Surrogate-model predictions

Formula & Theory & Remark & Result \\
\hline
CuBS$_2$(103) grown on Nb$_2$O$_5$(100) & ML-estimated r2SCAN+rVV10 & - & work per unit area to separate the interface into two free surfaces 0.63 J m⁻² \\
YAg(100) grown on LaSb(100) & ML-estimated r2SCAN+rVV10 & - & work per unit area to separate the interface into two free surfaces 1.6 J m⁻² \\
Cu(111) on YOF(0001) (rhombohedral oxyfluoride structure) & ML-estimated r2SCAN+rVV10 & this method failed a lab check: a work of adhesion's change between two substrates & reversible work per unit area to separate the interface into two free surfaces 0.45 J m⁻² \\
Fm-3m Co(111) on I4/mmm MoSi2(001) & ML-estimated r2SCAN+rVV10 & - & work per unit area to separate the interface into two free surfaces 4.02 J m⁻² \\
Fd-3m LaRh2(110) on Fm-3m Na2O(110) & ML-estimated r2SCAN+rVV10 & this method failed a lab check: work of separation & work per unit area to separate the interface into two free surfaces 1.73 J m⁻² \\
TiGa$_3$(001) grown on Mg$_4$Nb$_2$O$_9$(0001) & ML-estimated r2SCAN+rVV10 & this method failed a lab check: work of separation & work per unit area to separate the interface into two free surfaces 0.84 J m⁻² \\
Pm-3n Nb3Pt(111) on P63/mmc PtSb(10-11) & ML-estimated r2SCAN+rVV10 & - & work per unit area to separate the interface into two free surfaces 3.83 J m⁻² \\
Al(100) grown on SiC(110) [F-43m] & ML-estimated r2SCAN+rVV10 & this method failed a lab check: work of separation & work per unit area to separate the interface into two free surfaces 2.58 J m⁻² \\
I41/amd YSi2(101) on Im-3m W(110) & ML-estimated r2SCAN+rVV10 & - & work per unit area to separate the interface into two free surfaces 3.82 J m⁻² \\
P-3m1 SnS2(0001) on C2/c LuNbO4(22-1) & ML-estimated r2SCAN+rVV10 & - & work per unit area to separate the interface into two free surfaces 0.3 J m⁻² \\
Cu$_3$Au(111) grown on KCl(100) & ML-estimated r2SCAN+rVV10 & this method failed a lab check: work of separation & work per unit area to separate the interface into two free surfaces 0.37 J m⁻² \\
R-3m Y2C(10-14) on Fm-3m Ag(100) & ML-estimated r2SCAN+rVV10 & - & work per unit area to separate the interface into two free surfaces 1.79 J m⁻² \\
P21/m TaS3(10-2) on P63/mmc Hf(10-10) & ML-estimated r2SCAN+rVV10 & - & work per unit area to separate the interface into two free surfaces 3.36 J m⁻² \\
YPd$_3$(100) grown on BaHI(001) & ML-estimated r2SCAN+rVV10 & this method failed a lab check: work of separation & work per unit area to separate the interface into two free surfaces 0.88 J m⁻² \\
Cr(110) on In2O3(11−20) (corundum structure) & ML-estimated r2SCAN+rVV10 & this method failed a lab check: a work of adhesion's change between two substrates & reversible work per unit area to separate the interface into two free surfaces 3.43 J m⁻² \\
MnGa(001) grown on TaS$_2$(0001) & ML-estimated r2SCAN+rVV10 & - & work per unit area to separate the interface into two free surfaces 2.37 J m⁻² \\